We used a machine-learned model to estimate what the named method would give for every value below; these are not calculations or measurements. Some random noise has been added.

For the Ta interstitial directly beside one As atom in place of a host W atom in bulk 2H-WSe2 (remark: all defects neutral), we find the surrogate HSE06 pair binding energy to be 4.37 eV.
With surrogate r2SCAN, the solute segregation energy (energy with the dopant at its preferred interface site less that with it in the semiconductor) for the B_i defect at the interface between V2C and Si(001) (remark: an idealized interface) is -3.75 eV.
The short answer is that the surrogate r2SCAN dopant segregation energy (positive if the dopant prefers the semiconductor interior to every interface site) for a single N interstitial located at the Si(001)/NbGe2 (CrSi2 type) boundary (remark: an idealized interface) is -1.5 eV.
The surrogate HSE06 data give the pair binding energy for one N atom in place of a host P atom and Ag at a site normally held by Ga in adjacent positions in the GaP lattice (remark: all defects neutral) as 0.8 eV.
The table lists the surrogate r2SCAN segregation energy per atom (most stable interface position minus a position inside the semiconductor) for Ga substituting for Si at the plane of contact between ErSi and SiGe(001) (remark: an idealized interface) as -0.59 eV.
With surrogate HSE06, the complex binding energy (sum of the two neutral formation energies minus that of the neutral pair) for a complex of an extra Co atom on the monolayer and a single Cu adatom at nearest-neighbour separation in monolayer MoTe2 is 0.96 eV.
With the surrogate HSE06 functional, the pairing energy (isolated neutral defects minus neutral pair, positive if bound) for substitutional vanadium on the Te site directly beside the Na adatom in monolayer MoTe2 works out to 1.5 eV.
Applied to the B_i defect trapped by a vacant site bordered by two Sn in substitutional positions in silicon, surrogate HSE06 gives the interstitial trapping energy (energy before capture minus energy after, neutral charge states throughout) as 6.0 eV.
We consider a single Hf interstitial at the interface between GdSi and SiGe(001) (remark: an idealized interface), for which the surrogate r2SCAN interfacial dopant segregation energy is -3.04 eV.
In the surrogate r2SCAN+rVV10 description of Nb(110) in contact with S-ended 211 MAX-type Ti2SC(0001) across an interface containing H at 9.0 atoms per nm² (remark: this method has passed no lab check, and failed one on pairs that react), the separation energy per unit area (after relaxation, impurity kept on the side that minimizes the energy) is 2.08 J/m².
In the case of the W/SiGe(001) heterointerface hosting substitutional B (remark: an idealized interface), the interfacial segregation energy (energy at the preferred interface site, taking the semiconductor interior as zero) from surrogate r2SCAN is about -1.3 eV.
With exchange and correlation described by surrogate r2SCAN, the segregation energy (minimum dopant energy over interface sites minus its energy within the semiconductor) for Sn on the Si sublattice at the interface of Si(001) with an overlayer of YGa2 (remark: an idealized interface) is -0.65 eV.
In this work, the interstitial binding energy (relative to the existing neutral cluster and a distant neutral interstitial, positive if bound) for the Pd_i defect trapped by the AsV cluster in silicon at the surrogate HSE06 level is 3.71 eV.
Question: For MgO(110) (rock salt structure) coated with Ru(0001), with C at a coverage of 0.60 ML at the boundary (remark: this method failed a lab check: a work of adhesion's change between two substrates), what is the interfacial work of separation in surrogate r2SCAN+rVV10? Answer: 2.37 J/m².
In the surrogate HSE06 description of the 1NN complex of an interstitial Hf atom with one Mn atom in an interstitial position in zinc-blende AlAs, the neutral complex binding energy is 1.4 eV.
Result for Se substituting for Si next to the H-on-Ge substitution in SiGe, ordered as zinc blende (the real alloy is random), surrogate HSE06 level, association energy (energy released on pairing, with all species neutral): 2.8 eV.
